These calculated values have been blurred a little, so none is exact.

With exchange and correlation described by approximate HSE06 with spin–orbit coupling, the valence band lineup (Zn₀.₉₃₇₅Mg₀.₀₆₂₅S₀.₃₁₂₅Se₀.₆₈₇₅ measured from Ge) for Zn0.9375Mg0.0625S0.3125Se0.6875/Ge on GaAs(110) is -1.5 eV.
At the approximate HSE06 with spin–orbit coupling level, the valence band lineup (ZnSe measured from Zn₀.₈₇₅Cd₀.₁₂₅Se) for the junction between zinc selenide and ZnCdSe (Zn fraction 0.875), strained to GaAs (001) is 0.1 eV.
For the junction between GaAsSb (Sb fraction 0.9375) and AlGaSb (Al fraction 0.1875), strained to GaSb (001), the valence band lineup (GaAs₀.₀₆₂₅Sb₀.₉₃₇₅ measured from Al₀.₁₈₇₅Ga₀.₈₁₂₅Sb) at the approximate HSE06 with spin–orbit coupling level of theory is 0.15 eV.
The valence band lineup (Al₀.₃₇₅Ga₀.₆₂₅N measured from In₀.₀₆₂₅Al₀.₆₈₇₅Ga₀.₂₅N) obtained with approximate HSE06 with spin–orbit coupling for the junction between AlGaN (Al fraction 0.375) and In₀.₀₆₂₅Al₀.₆₈₇₅Ga₀.₂₅N, strained to AlN (0001) (remark: this method failed a lab check: barrier for holes) is -0.12 eV.
If approximate HSE06 with spin–orbit coupling is used for the junction between AlAsP (P fraction 0.5625) and AlAsP (P fraction 0.4375), strained to AlAs₀.₅₆₂₅P₀.₄₃₇₅ (001), the resulting valence band lineup (AlAs₀.₄₃₇₅P₀.₅₆₂₅ measured from AlAs₀.₅₆₂₅P₀.₄₃₇₅) is about 0.2 eV.
Note on the junction between gallium arsenide and InGaP (In fraction 0.625), strained to GaAs (001): valence band lineup (GaAs measured from In₀.₆₂₅Ga₀.₃₇₅P) with approximate HSE06 with spin–orbit coupling is 0.28 eV.
